# Surrogate-model predictions for materials that may not exist (not first-principles results)

| compound | theory | remark | hole barrier [eV] |
|---|---|---|---|
| TiCr2/β-Ga2O3(001) metal-semiconductor junction | ML-r2SCAN with HSE06 band edges | this method failed a lab check | 4.21 |
| HfRh/N-terminated diamond(001) metal-semiconductor junction | ML-r2SCAN with HSE06 band edges | this method failed a lab check | 1.75 |